* Hg0.6875Zn0.3125S0.375Te0.625/ZnTe heterojunction (substrate: GaSb(001)): ML-HSE06 with spin–orbit coupling (remark: this method failed a lab check) electron barrier from the first layer into the second 1.5 eV
* Tl (0001)/WO2 (111) stack: ML-r²SCAN+rVV10 (remark: this method failed a lab check) work of separation 0.9 J/m²